These calculated values have been blurred a little, so none is exact

wurtzite GaN, nearest-neighbor pair of a F_N substitution and substitutional calcium on the gallium sublattice
functional: approximate HSE06
binding energy at E_F = mid-gap: 1.82 eV